Surrogate-model predictions

1. Si-I, manganese–chlorine defect pair (Mn(i)–Cl(i)): ML-HSE06 hybrid DFT pairing energy (positive means attraction) for Fermi energy at mid-gap 0.6 eV
2. HfZrO4 [Pc], titanium–cadmium defect pair (TiHf–CdHf), alloy with ordered site occupancy: ML-HSE06 hybrid DFT pairing energy (positive means attraction) for Fermi energy at the conduction band edge -0.51 eV